Formula  Space group  Theory  Direct absorption coefficient at 589 nm [per μm]
Mn3H6SbI2NS2  C2/c  ML-r2SCAN shifted to the HSE06 gap + spin-orbit coupling  0.0
orthorhombic Sc$_{2}$Sb$_{2}$Se$_{7}$  No. 44  ML-r2SCAN+rVV10 shifted to the HSE06 gap  15.2
rhombohedral BaCd(SeO$_{4}$)$_{2}$  No. 148  ML-r2SCAN shifted to the HSE06 gap  0.0
trigonal SrCsNpO$_{6}$  No. 163  ML-r2SCAN shifted to the HSE06 gap  0.0
RbTl2Br3  P-3m1  ML-r2SCAN+rVV10 shifted to the HSE06 gap  0.0
C20H14BrPO4  P-1  ML-r2SCAN+rVV10 shifted to the HSE06 gap  0.0
Pb2CeTiO6  R3m  ML-r2SCAN shifted to the HSE06 gap  0.0
tetragonal Mg$_{3}$Tc$_{2}$O$_{7}$  No. 139  ML-r2SCAN shifted to the HSE06 gap  0.0
KSr2US5  Immm  ML-r2SCAN+rVV10 shifted to the HSE06 gap  0.0
rhombohedral SnSbTeSI  No. 166  ML-r2SCAN+rVV10 shifted to the HSE06 gap  29.5
triclinic C$_{8}$H$_{10}$FeBr$_{4}$O$_{6}$S$_{2}$  No. 2  ML-r2SCAN+rVV10 shifted to the HSE06 gap  0.0
Bi2Te2S  Pnma  ML-r2SCAN shifted to the HSE06 gap + spin-orbit coupling  63.5
monoclinic Tl$_{3}$VS$_{4}$ (thallium vanadium sulfide)  No. 5  ML-r2SCAN+rVV10 shifted to the HSE06 gap  0.0
Cd(OH)Br  P-3m1  ML-r2SCAN shifted to the HSE06 gap  0.0
monoclinic Ba$_{2}$GeS$_{4}$  No. 11  ML-r2SCAN+rVV10 shifted to the HSE06 gap  0.0
tetragonal Sc$_{2}$Ge$_{2}$O$_{7}$ (scandium pyrogermanate)  No. 96  ML-r2SCAN shifted to the HSE06 gap  0.0
triclinic C$_{12}$H$_{15}$AsO$_{4}$S  No. 2  ML-r2SCAN+rVV10 shifted to the HSE06 gap  0.0
C30H22Ta8O2  P-1  ML-r2SCAN+rVV10 shifted to the HSE06 gap  0.6
monoclinic Ag$_{2}$CdSiTe$_{3}$Po  No. 8  ML-r2SCAN+rVV10 shifted to the HSE06 gap  13.9
triclinic Ca$_{3}$La$_{4}$Mn$_{6}$CuTe$_{16}$Ir$_{2}$  No. 2  ML-r2SCAN shifted to the HSE06 gap  15.8
BiAl2N3  Cc  ML-r2SCAN shifted to the HSE06 gap  0.2
cubic Rb$_{2}$Zn$_{2}$(CrO$_{4}$)$_{3}$  No. 198  ML-r2SCAN shifted to the HSE06 gap  0.0
rhombohedral Sc$_{2}$(CN$_{2}$)$_{3}$ (scandium carbodiimide)  No. 167  ML-r2SCAN shifted to the HSE06 gap  0.0
monoclinic C$_{18}$H$_{20}$N$_{6}$O$_{10}$  No. 5  ML-r2SCAN+rVV10 shifted to the HSE06 gap  0.0
monoclinic K$_{2}$YNpS$_{4}$  No. 10  ML-r2SCAN+rVV10 shifted to the HSE06 gap  5.5
monoclinic BiGaAl$_{2}$Te$_{6}$  No. 15  ML-r2SCAN+rVV10 shifted to the HSE06 gap  9.5
triclinic C$_{22}$H$_{26}$I$_{2}$N$_{2}$O$_{2}$  No. 2  ML-r2SCAN+rVV10 shifted to the HSE06 gap  0.0
Nb6H4Cl8As2Ru4  P21/c  ML-r2SCAN+rVV10 shifted to the HSE06 gap  13.8
LuBO3  C2/c  ML-r2SCAN shifted to the HSE06 gap  0.0
Cu2ZnB2O6  P2_1/c  ML-r2SCAN shifted to the HSE06 gap  0.0
tetragonal Mg$_{2}$VF$_{6}$  No. 136  ML-r2SCAN+U shifted to the HSE06 gap  0.0
hexagonal Ho$_{2}$OSF$_{2}$  No. 176  ML-r2SCAN shifted to the HSE06 gap  0.0